Estimates for ideal, clean interfaces

- Pm3̄m HoTl (110) grown on P4/mmm CoPt (001): estimated r²SCAN+rVV10 work of separation W_sep 3.76 J/m²